# Estimates from a network trained on simulations for real and hypothetical materials

ML-DFT-r2SCAN run on MgNi(CN)4 (space group P42/mcm) finished: r2SCAN gap without SOC = 3.12 eV
ML-DFT-r2SCAN run on As2 Cl1 H4 O7 Sc1 (space group P21/c, monoclinic) finished: r2SCAN gap without SOC = 5.03 eV
ML-DFT-r2SCAN run on Co2 Mg1 Se4 (space group Fd-3m, cubic) finished: r2SCAN gap without SOC = 0.62 eV
ML-DFT-r2SCAN run on Ac1 Ag2 Hf2 I15 Na2 (space group P-4m2, tetragonal) finished: r2SCAN gap without SOC = 2.05 eV
ML-DFT-r2SCAN run on C16H15O (space group P21) finished: r2SCAN gap without SOC = 2.48 eV
ML-DFT-r2SCAN run on Cs5Al(AsO4)2F2 (space group P-3) finished: r2SCAN gap without SOC = 4.85 eV
ML-DFT-r2SCAN run on C31H16PbF13Sc2 (space group P1, triclinic) finished: r2SCAN gap without SOC = 1.73 eV
ML-DFT-r2SCAN run on In1 La1 Se4 Tl2 (space group P2/m, monoclinic) finished: r2SCAN gap without SOC = 0.34 eV
ML-DFT-r2SCAN run on La1 Nb1 O6 Si1 (space group Pna21, orthorhombic) finished: r2SCAN gap without SOC = 3.77 eV
ML-DFT-r2SCAN run on Fr2TeOF4 (space group Cmcm) finished: r2SCAN gap without SOC = 5.45 eV
ML-DFT-r2SCAN run on P4Se10 (space group P-1) finished: r2SCAN gap without SOC = 1.56 eV
ML-DFT-r2SCAN run on C8H8I2O4 (space group P-1, triclinic) finished: r2SCAN gap without SOC = 2.56 eV
ML-DFT-r2SCAN run on Cs1 Hf6 N9 Sr1 (space group P312, trigonal) finished: r2SCAN gap without SOC = 1.65 eV
ML-DFT-r2SCAN run on As2 H40 N2 O16 Se6 (space group P-1, triclinic) finished: r2SCAN gap without SOC = 2.39 eV
ML-DFT-r2SCAN run on Rb5CsBi2 (space group P-6m2) finished: r2SCAN gap without SOC = 0.16 eV
ML-DFT-r2SCAN run on Ca2 Cl16 F8 Ga6 Sr1 (space group C2/m, monoclinic) finished: r2SCAN gap without SOC = 4.79 eV